Learned estimates of DFT results for known or invented materials (not calculations):

Crystal; Symmetry; Theory; Hydrostatic bulk modulus [GPa]
SrDy2S4; Pnma; ML-DFT-r2SCAN; 63